Estimates from a network trained on simulations for possibly hypothetical materials:

Within ML-r²SCAN, Rb2ZrAs2 (space group Ibam) is found to have a hole mass of 0.52 m0.
Within ML-r²SCAN, SrY2Sc2Si2S (space group P4/nmm) is found to have a predicted VBM–CBM gap of 0.00 eV.